Task: estimate the ML-r2SCAN+rVV10 result for Sr4GeAs4 (P-43n).
Answer: second-order elastic constant C11 90 GPa

Q: What does ML-r2SCAN+U shifted to the HSE06 gap give for K2Li3CoO4 (Pnnm)?
A: The refractive index extrapolated to infinite wavelength is 1.76.

Task: estimate the ML-r²SCAN result for Hf12Cd9Fe2N25 (P4/mmm).
Answer: magnitude of the spin polarization at the Fermi level 4.1 %

Q: What does ML-r²SCAN give for Ba3Ni3Al (Cmcm)?
A: The reflectance at a wavelength of 633 nm is 52.6 %.

Task: estimate the ML-r²SCAN result for SrCa3Zn2Ge6Au8 (P-4) (remark: probably metallic, and in good metals electrons carry most of the heat).
Answer: κ_min 0.475 W m⁻¹ K⁻¹

Task: estimate the ML-r2SCAN+rVV10 result for the indium tantalate (−111)–tungsten(110) interface.
Answer: interfacial separation 1.43 Å

Task: estimate the ML-r²SCAN result for Zr5Sn2B8 (R-3m).
Answer: mass per unit volume 6.58 g/cm³

Q: What does ML-r²SCAN give for Sc3ZnSn3 (C2/m)?
A: The cohesive energy is 3.88 eV per atom.

Q: What does ML-r2SCAN+rVV10 with HSE06 band edges give for a cubic cadmium fluoride (110)/orthorhombic Y3TaO7(100) heterostructure?
A: The barrier height for electrons going from the substrate to the film is -2.44 eV.

Q: What does ML-r2SCAN shifted to the HSE06 gap give for Sr2(OH)2ICl (C2)?
A: The absorption threshold for vertical transitions at α = 1 μm⁻¹ is 5.48 eV.

Q: What does ML-r²SCAN give for Ba14MgSc9As21Ir31 (P2/m)?
A: The imaginary part of the dielectric constant due to interband transitions at 1.5 eV is 18.7.

Task: estimate the ML-r2SCAN+rVV10 result for a trigonal calcium magnesium nitride (0001)/orthorhombic cobalt sulfarsenide (010) stack.
Answer: shortest interatomic distance across the interface 2.52 Å

Q: What does ML-r2SCAN+U give for ErTm2Cr3O9 (P-1)?
A: The second-order elastic constant C66 is 116.7 GPa.

Task: estimate the ML-HSE06 result for C2H7FeO8S(010) surface (P-1) (from the bulk band edges).
Answer: electron affinity 2.92 eV

Task: estimate the ML-HSE06 result for KNaLi2(SO4)2 (P2_12_12_1).
Answer: estimated smallest direct band-gap energy E_g,dir 7.55 eV

Q: What does ML-r²SCAN give for CsHfFeO6 (Imma)?
A: The spacing between the uppermost valence band and the next one of like spin is 0.013 eV.